# Output of a DFT surrogate

According to ML-r²SCAN, K2SrTh2Mo6O24 [P-1] has a hole eff. mass of 15 m₀.
At the ML-HSE level, a copper-for-tin substitution in SrCaSn [Pnma] (remark: further charges may be stable) shows an E(0/-) - E_VBM of 0.4 eV.
At the ML-HSE level, Zr3Ni2AgIn2Sb [Amm2] shows a predicted bandgap of 0.0 eV.
At the ML-r²SCAN level, CdAu3 [P3] shows a plasma energy ħω_p of 6.4 eV.
At the ML-r²SCAN level, Rb2Mn3S4 [Ibam] shows an εs of 8.
According to ML-r²SCAN, H in the Al matrix (T = 550 K) has a free energy change per solute atom on segregation from the bulk to grain boundaries of -0.2 eV.
At the ML model of the study of a defect (r2SCAN, against HSE06's band edges) level, a copper-for-aluminum substitution in YAl3N4 [Cm] (remark: further charges may be stable) shows an energy of formation of the defect with the Fermi energy at the gap centre, in the growth limit that favours it of 2.3 eV.
According to ML-r2SCAN+rVV10, the Bi(0001)/Ga-terminated Ti2GaC(0001) interface (remark: this method failed a lab check) has a work of separation W_sep of 0.8 J m⁻².
According to ML-r²SCAN, Li6La2MnAl7Si8 [I4/mmm] has a B0 of 69 GPa.
At the ML-r²SCAN level, Sr2Cu6As5 [C2/m] shows a heat of formation of -0.5 eV atom⁻¹.
According to ML-HSE, NaGaSeS [I2_12_12_1] has a high-frequency dielectric constant of 4.6.
At the ML-r²SCAN level, A-site-ordered perovskite CaCu3V4O12 shows a plasma energy ħω_p of 2.1 eV.
At the ML-r²SCAN level, Mn2FeIr2PdRh2 [I-4c2] shows a plasma energy ħω_p of 3.3 eV.
At the ML-r2SCAN+rVV10 with HSE06 band edges level, the 1L BiOCl/Au(111) interface (remark: this method failed a lab check) shows an n-type Schottky barrier height of 0.1 eV.
At the ML-r2SCAN+rVV10 level, a-Sn0.54Ga0.39In0.07O1.77 (remark: a learned potential made the glass) shows a density of 6.2 g/cm3.
According to ML-r²SCAN, Fe3Si on 4H-SiC(000-1) has an interfacial energy σ of 2.9 J m⁻².
At the ML-r²SCAN level, NaLuGe2SeO8 [Pnma] shows a hole eff. mass of 7 m₀.
According to ML-r2SCAN+U, NiIn2SnO6 [Fmm2] has a hole eff. mass of 5 m₀.
According to ML-r2SCAN with hybrid band edges, a Ge channel with an a-Ti0.6Zr0.4O2 dielectric (remark: a learned potential made the glass; this method failed a lab check) has a conduction band offset (CBO, the insulator relative to the semiconductor) of 1.4 eV.
At the ML-DD-RSH-CAM level, a lithium-for-magnesium substitution in Mg2LuGaO5 [Ima2] (remark: further charges may be stable) shows an E(0/-) - E_VBM of 2.0 eV.
According to an ML model of a learned potential, a-Si0.87Ti0.1Ta0.03OxNy (N/(N+O) = 0.06) has a density of 2.5 g/cm3.
According to ML-r²SCAN, the Ir3Pd–a-Al2O3 interface (remark: a learned potential made the glass; this method failed a lab check) has an effective metal work function of 4.9 eV.
According to ML-r²SCAN, a dilute Si solute in Yb [I4/mmm] has a solution energy E_sol (elemental solute reference) of -0.7 eV.
According to ML-RPBE, ordered BeGe0.5Si0.5P2(110) surface [I-4] has a DFT-RPBE OH adsorption energy of -0.6 eV.